Machine-learning estimates, not calculations

## ThO2(110)/CuAlS2(101)
ML-r2SCAN+rVV10 results
work of separation: 1.14 J/m²

## WP2(010)/YGe(001)
ML-r2SCAN+rVV10 results
work of separation: 1.63 J/m²

## NaYS2(10-14)/IrP3(100)
ML-r2SCAN+rVV10 results
work of separation: 0.71 J/m²

## Im-3m Ra(100) on C2/m Al2O3(100)
ML-r2SCAN+rVV10 results
remark: this method failed a lab check: work of separation
work of separation: 0.41 J/m²

## hexagonal MoS2(0001)/PbI2(0001)
ML-r2SCAN+rVV10 results
work of separation: 0.22 J/m²

## Rh(001) on Mo2C(111) (ζ-Fe2N structure)
ML-r2SCAN+rVV10 results
remark: this method has passed no lab check, and failed one on pairs that react
work of separation: 4.53 J/m²

## P63/mmc Ti3Al(10-10) on P63/mmc Hf(0001)
ML-r2SCAN+rVV10 results
work of separation: 4.16 J/m²

## Cmcm NbB(111) on Pm-3m Ni3Si(111)
ML-r2SCAN+rVV10 results
work of separation: 4.52 J/m²

## R-3m B13C2(0001) on I41/amd Sn(101)
ML-r2SCAN+rVV10 results
work of separation: 1.88 J/m²

## LaSe(100)/RuO2(100)
ML-r2SCAN+rVV10 results
work of separation: 3.24 J/m²

## NiS(11-20)/NdGa2(10-11)
ML-r2SCAN+rVV10 results
work of separation: 2.09 J/m²

## C2/m Ta2Te3(20-1) on P-3m1 SrZn2P2(0001)
ML-r2SCAN+rVV10 results
remark: this method failed a lab check: work of separation
work of separation: 0.4 J/m²

## BaAgSb(10-12)/BaBr2(101)
ML-r2SCAN+rVV10 results
work of separation: 0.72 J/m²

## Nb4AlC3(0001)/cubic TaN(100)
ML-r2SCAN+rVV10 results
work of separation: 3.54 J/m²

## Fm-3m AgBr(100) on P-3m1 SrMg2Sb2(0001)
ML-r2SCAN+rVV10 results
work of separation: 0.91 J/m²

## P6/mmm YB2(11-20) on Fm-3m ScSe(100)
ML-r2SCAN+rVV10 results
work of separation: 2.05 J/m²

## CoS2(100)/YCu5(10-10)
ML-r2SCAN+rVV10 results
work of separation: 3.14 J/m²

## P6/mmm YCu5(10-10) on Cmcm YGe(001)
ML-r2SCAN+rVV10 results
work of separation: 2.32 J/m²

## monoclinic Ga2O3(100)/FeSe2(010)
ML-r2SCAN+rVV10 results
work of separation: 0.35 J/m²

## Nb3B2(100)/IrSi(010)
ML-r2SCAN+rVV10 results
work of separation: 4.63 J/m²

## 6H SiC(0001)A/InGaN2(100) [wurtzite (11-20)]
ML-r2SCAN+rVV10 results
work of separation: 2.88 J/m²

## ScSb(100)/Zr3O(0001)
ML-r2SCAN+rVV10 results
work of separation: 2.69 J/m²

## R-3m Bi3Se4(0001) on Pnma Cr3C2(100)
ML-r2SCAN+rVV10 results
work of separation: 2.68 J/m²

## ScB2(11-20)/Zr3Al3C5(0001)
ML-r2SCAN+rVV10 results
work of separation: 2.68 J/m²